1. amorphous Hf₀.₄Y₀.₃Mg₀.₂₂P₀.₀₈O₀.₈N₀.₅₈: ML-r²SCAN+rVV10 (remark: a learned potential made the glass) E 130 GPa